Machine-learning estimates for possibly hypothetical materials (not calculations):

Task: estimate the ML-r2SCAN+rVV10 result for Fe(110) on Mg2SiO4(100) (olivine structure) (remark: this method failed a lab check).
Answer: work of separation 1.17 J/m^2

Q: What does ML-r2SCAN+rVV10 give for Pt(111) on TaSi2(11−21) (C40 structure) (remark: this method failed a lab check)?
A: The work of separation is 4.80 J/m^2.

Q: What does ML-r2SCAN+rVV10 give for MgTiO3(0001) (ilmenite structure) with a Ni(001) overlayer (remark: this method failed a lab check)?
A: The work of separation is 1.13 J/m^2.

Q: What does ML-r2SCAN+rVV10 give for LaInO3(001) (orthorhombic perovskite structure) with a NiAl(110) overlayer (remark: this method failed a lab check)?
A: The work of separation is 1.85 J/m^2.

Task: estimate the ML-r2SCAN+rVV10 result for Ni2Si(100) (Co2Si structure) with a Ga(010) overlayer (remark: this method failed a lab check).
Answer: work of separation 2.67 J/m^2

Task: estimate the ML-r2SCAN+rVV10 result for Ir(001) on B-ended TiB2(0001) (aluminium diboride structure) (remark: this method failed a lab check).
Answer: work of separation 5.64 J/m^2

Q: What does ML-r2SCAN+rVV10 give for Pt2Si(112) (ThH2 structure) with a RuAl(110) overlayer (remark: this method failed a lab check)?
A: The work of separation is 3.75 J/m^2.

Q: What does ML-r2SCAN+rVV10 give for CaF2(110) (fluorite structure) with a Fe(110) overlayer (remark: this method failed a lab check)?
A: The work of separation is 0.68 J/m^2.

Task: estimate the ML-r2SCAN+rVV10 result for Ca-ended CaTiO3(010) (orthorhombic perovskite structure) with a Pt(111) overlayer (remark: this method failed a lab check).
Answer: work of separation 1.17 J/m^2

Q: What does ML-r2SCAN+rVV10 give for Ir(001) on TaB(111) (CrB structure) (remark: this method failed a lab check)?
A: The work of separation is 5.79 J/m^2.

Task: estimate the ML-r2SCAN+rVV10 result for CuPd(110) on SiC(110) (zinc blende structure) (remark: this method failed a lab check).
Answer: work of separation 3.21 J/m^2

Q: What does ML-r2SCAN+rVV10 give for WO2(100) (tugarinovite structure) with a Ni(001) overlayer (remark: this method failed a lab check)?
A: The work of separation is 2.39 J/m^2.

Task: estimate the ML-r2SCAN+rVV10 result for IrO2(101) (rutile structure) with a Pd(001) overlayer (remark: this method failed a lab check).
Answer: work of separation 2.49 J/m^2

Q: What does ML-r2SCAN+rVV10 give for Nb2C(01−11) (anti-CdI2 structure) with a Nb(110) overlayer (remark: this method failed a lab check)?
A: The work of separation is 4.30 J/m^2.

Task: estimate the ML-r2SCAN+rVV10 result for BaO(001) (rock salt structure) with a Ta(110) overlayer (remark: this method failed a lab check).
Answer: work of separation 1.45 J/m^2

Task: estimate the ML-r2SCAN+rVV10 result for PtSi(210) (MnP structure) with a Ni(111) overlayer (remark: this method failed a lab check).
Answer: work of separation 3.28 J/m^2